Surrogate-model predictions

{"compound": "I41md NbP(001) on Cmc21 Bi2GeO5(100)", "method": "ML-predicted r²SCAN+rVV10", "remark": "this method failed a lab check: work of separation", "work of separation [J/m²]": 3.17}
{"compound": "tetragonal Sn(100)/cubic Ca(100) stack", "method": "ML-predicted r²SCAN+rVV10", "work of separation [J/m²]": 1.63}
{"compound": "Fm-3m NbN(100) on R3c BiFeO3(11-20)", "method": "ML-predicted r²SCAN+rVV10", "remark": "this method failed a lab check: work of separation", "work of separation [J/m²]": 2.15}
{"compound": "Fm-3m NaH(100) on P2/c MgWO4(110)", "method": "ML-predicted r²SCAN+rVV10", "work of separation [J/m²]": 0.55}
{"compound": "cubic Ar(110)/orthorhombic CaCl2(110) stack", "method": "ML-predicted r²SCAN+rVV10", "work of separation [J/m²]": 0.12}
{"compound": "hexagonal Ru(0001)/tetragonal TmOI(001) stack", "method": "ML-predicted r²SCAN+rVV10", "remark": "this method failed a lab check: work of separation", "work of separation [J/m²]": 0.75}
{"compound": "cubic GeTe(100)/tetragonal HfGeO4(001) stack", "method": "ML-predicted r²SCAN+rVV10", "work of separation [J/m²]": 0.26}
{"compound": "cubic LaSn3(111)/trigonal HfTe2(0001) stack", "method": "ML-predicted r²SCAN+rVV10", "work of separation [J/m²]": 0.55}
{"compound": "P42/mnm CoGa3(001) on Fm-3m Pd(100)", "method": "ML-predicted r²SCAN+rVV10", "work of separation [J/m²]": 4.47}
{"compound": "rock salt-type KBr(110) covered by Hf(0001)", "method": "ML-predicted r²SCAN+rVV10", "remark": "this method failed a lab check: a work of adhesion's change between two substrates", "work of separation [J/m²]": 0.73}
{"compound": "Pm-3m Ni3Ge(100) on Pm-3m Ca3SnO(100)", "method": "ML-predicted r²SCAN+rVV10", "remark": "this method failed a lab check: work of separation", "work of separation [J/m²]": 1.47}
{"compound": "Ti(0001) on TiO2-ended BaTiO3(001) (cubic perovskite structure)", "method": "ML-predicted r²SCAN+rVV10", "remark": "this method failed a lab check: a work of adhesion's change between two substrates", "work of separation [J/m²]": 3.52}
{"compound": "tetragonal ZnF2(100)/cubic PbTe(100) stack", "method": "ML-predicted r²SCAN+rVV10", "work of separation [J/m²]": 0.48}
{"compound": "cubic Co(111)/tetragonal TaP(103) stack", "method": "ML-predicted r²SCAN+rVV10", "work of separation [J/m²]": 3.76}
{"compound": "orthorhombic Bi2GeO5(110)/hexagonal GaN(11-20) stack", "method": "ML-predicted r²SCAN+rVV10", "work of separation [J/m²]": 0.9}
{"compound": "orthorhombic IrGe(001)/cubic TlBr(110) stack", "method": "ML-predicted r²SCAN+rVV10", "remark": "this method failed a lab check: work of separation", "work of separation [J/m²]": 0.68}
{"compound": "cubic ThGe(100)/cubic Ca3PN(100) stack", "method": "ML-predicted r²SCAN+rVV10", "remark": "this method failed a lab check: work of separation", "work of separation [J/m²]": 1.41}
{"compound": "cubic ThTe(100)/hexagonal Cr2AlC(0001) stack", "method": "ML-predicted r²SCAN+rVV10", "work of separation [J/m²]": 3.9}
{"compound": "hexagonal NbAu2(11-20)/rhombohedral MgCN2(01-12) stack", "method": "ML-predicted r²SCAN+rVV10", "remark": "this method failed a lab check: work of separation", "work of separation [J/m²]": 0.88}
{"compound": "Pnma Ni2Si(001) on I4/mmm Sr4As2O(001)", "method": "ML-predicted r²SCAN+rVV10", "remark": "this method failed a lab check: work of separation", "work of separation [J/m²]": 1.83}
{"compound": "Pnnm CaCl2(100) on P63/mmc SrAgP(10-10)", "method": "ML-predicted r²SCAN+rVV10", "work of separation [J/m²]": 0.29}
{"compound": "P42/mnm MgTa2O6(100) on Pm-3m CsBr(110)", "method": "ML-predicted r²SCAN+rVV10", "work of separation [J/m²]": 0.33}
{"compound": "tetragonal Mo5Ge3(100)/cubic Na3OCl(100) stack", "method": "ML-predicted r²SCAN+rVV10", "remark": "this method failed a lab check: work of separation", "work of separation [J/m²]": 1.79}
{"compound": "Cu(111) on PbF2(110) (fluorite structure)", "method": "ML-predicted r²SCAN+rVV10", "remark": "this method failed a lab check: a work of adhesion's change between two substrates", "work of separation [J/m²]": 0.51}
{"compound": "rhombohedral BaSiF6(10-10)/cubic BN(100) stack", "method": "ML-predicted r²SCAN+rVV10", "work of separation [J/m²]": 0.55}
{"compound": "cubic Co2FeAl(100)/cubic PdGa(100) stack", "method": "ML-predicted r²SCAN+rVV10", "work of separation [J/m²]": 3.18}
{"compound": "hexagonal Sc5Ge3(0001)/hexagonal BaAgP(0001) stack", "method": "ML-predicted r²SCAN+rVV10", "remark": "this method failed a lab check: work of separation", "work of separation [J/m²]": 1.64}
{"compound": "cubic SrPd2(111)/cubic Mo(100) stack", "method": "ML-predicted r²SCAN+rVV10", "work of separation [J/m²]": 2.59}
{"compound": "cubic InAs(110)/monoclinic SrSiO3(100) stack", "method": "ML-predicted r²SCAN+rVV10", "work of separation [J/m²]": 0.65}
{"compound": "hexagonal Ti2GaN(0001)/cubic Na2S(111) stack", "method": "ML-predicted r²SCAN+rVV10", "remark": "this method failed a lab check: work of separation", "work of separation [J/m²]": 0.65}
{"compound": "β-NaFeO2-type LiGaO2(100) covered by La(111)", "method": "ML-predicted r²SCAN+rVV10", "remark": "this method failed a lab check: a work of adhesion's change between two substrates", "work of separation [J/m²]": 2.43}
{"compound": "TiSi-terminated Mn5Si3-type Ti5Si3(10−11) covered by Sc(0001)", "method": "ML-predicted r²SCAN+rVV10", "remark": "this method has passed no lab check, and failed one on pairs that react", "work of separation [J/m²]": 3.15}